Surrogate-model predictions

α-Al2O3, one Hf atom in place of a host Al atom with one Fe atom in place of a host Al atom as its nearest neighbour | estimated HSE06 | complex binding energy for total charge -1 1.17 eV
wurtzite GaN in P63mc, Ge_Ga-Li_i complex | estimated HSE06 | neutral-state association energy -0.47 eV
CuAu-type InGaAs2, Y-on-In substitution directly beside Ti at a site normally held by Ga, an ordered alloy | estimated HSE06 | binding energy (positive if they attract) (Fermi level at the conduction band's bottom) 0.01 eV
germanium, H_i-Li_i complex | ML-estimated HSE06 | binding energy (Fermi level at the valence band's top) 0.02 eV
hexagonal La2O3, C_La substitution next to a Hf atom occupying a La site | surrogate HSE06 | binding energy of the neutral pair 2.34 eV
crystalline InGaZnO4, with Ga and Zn ordered in rows, Nb-on-Zn substitution as a nearest neighbour of Zr substituting for In | surrogate HSE06 | charge-conserving binding energy for Nb_Zn(+3) + Zr_In(+1) → Nb_Zn–Zr_In(+4) -0.6 eV
3C-SiC in F-43m, nearest-neighbour pair of the Al_Si substitutional defect and interstitial Be | ML-estimated HSE06 | binding energy, neutral complex from neutral partners 3.25 eV
bixbyite In2O3, 1NN complex of the Li interstitial with the Ge-on-In substitution | estimated HSE06 | binding energy of the neutral pair -0.17 eV
monoclinic HfO2, P at an O site beside Ba in place of one Hf atom | surrogate HSE06 | binding energy (positive if they attract) (between neutral defects) 3.97 eV
zircon-type HfSiO4, Ge occupying one Si site and K at an interstitial site side by side | surrogate HSE06 | binding energy at E_F = mid-gap 0.15 eV
zinc-blende GaAs, substitutional Re on the Ga site as a nearest neighbour of a single Sn atom replacing Ga | ML-predicted HSE06 | charge-conserving binding energy for Re_Ga(0) + Sn_Ga(+1) → Re_Ga–Sn_Ga(+1) 0.09 eV
2H-AlN, Sn_Al-Zn_Al complex | ML-predicted HSE06 | association energy for Sn_Al(-1) + Zn_Al(-1) → Sn_Al–Zn_Al(-2) -0.31 eV
monoclinic ZrO2 in P21/c, Ba on Zr's site next to Zn on Zr's site | surrogate HSE06 | fixed-charge binding energy (q = -2) 1.69 eV
orthorhombic Si2N2O, complex of lithium in place of one silicon atom and interstitial carbon | surrogate HSE06 | complex binding energy, Li_Si(-3) + C_i(0) → Li_Si–C_i(-3) 0.92 eV
wurtzite ZnO, single H interstitial immediately neighbouring K at an interstitial site | surrogate HSE06 | equilibrium binding energy at the valence band's top -0.33 eV
rutile GeO2, complex of a single Be interstitial and Ta substituting for Ge at nearest-neighbour separation | surrogate HSE06 | fixed-charge binding energy for Ta_Ge(+1) + Be_i(+2) + 2 e⁻ → Ta_Ge–Be_i(+1) -0.04 eV
silicon, nearest-neighbor pair of a carbon interstitial and a missing silicon atom | estimated HSE06 | binding energy in the neutral charge state 3.23 eV
cubic CeO2, nearest-neighbour pair of Co at an interstitial site and Sc occupying one Ce site | ML-predicted HSE06 | binding energy evaluated at mid-gap 1 eV
cubic Y2O3, complex formed by Y-site Ca and an interstitial vanadium atom | ML-estimated DFT-HSE06 | binding energy of the complex for (Ca_{Y}-vanadium_{i})^{-1} from Ca_{Y}^{-1} + vanadium_{i}^{0} (positive = bound) 0.22 eV
β-Ga2O3, cobalt atom at an interstitial site beside tantalum replacing a gallium atom | estimated HSE06 | energy gain upon Ta_Ga(+2) + Co_i(+2) → Ta_Ga–Co_i(+4) -1.54 eV
rutile TiO2, nearest-neighbour pair of a vacancy on the Ti sublattice and a single K interstitial | estimated HSE06 | pair binding energy (v_Ti(-3) + K_i(+1) → v_Ti–K_i(-2)) 0.98 eV
litharge-type SnO, vacancy left by a missing Sn atom in the first coordination shell of substitutional C on the O site | ML-HSE06 | complex binding energy for total charge +3 4.01 eV
rutile SnO2 in P42/mnm, Mo_Sn-Ni_i complex | ML-HSE06 | energy released by the reaction Mo_Sn(0) + Ni_i(0) → Mo_Sn–Ni_i(0) 0.51 eV
bulk 2H-MoS2, interstitial Cl atom adjacent to a vacancy on the S sublattice | ML-HSE06 | E_B (neutral) 2.13 eV
Hf0.5Zr0.5O2 in hafnia's polar orthorhombic form, with Hf and Zr in alternate (001) planes, complex of Be in place of one Hf atom and substitutional Ga on the Hf sublattice | ML-predicted HSE06 | binding energy for E_F pinned at the host's own trapped hole's level 1.03 eV
2H-WSe2, As_W-Mo_W pair | ML-HSE06 | binding energy when E_F lies at mid-gap -0.1 eV
antiferrodistortive SrTiO3, Li_Sr-Te_O complex | ML-estimated HSE06 | charge-conserving binding energy for Li_Sr(-1) + Te_O(+2) → Li_Sr–Te_O(+1) 1.13 eV